Estimates, from a fitted model

ML-estimated enthalpy of formation [eV atom⁻¹]
TmO₂ = -3.43
Zr₂Co₂O₇ = -2.63
Ge₃H₉N = 0.02
RbP₁₃ = -0.13
FeCoI₄ = -0.36
CrCo₂Sb₄ = -0.15
Eu2Ge2Se7 (Fd-3m) = -1.05
AsRh₂Sn (Fm3̄m) = -0.49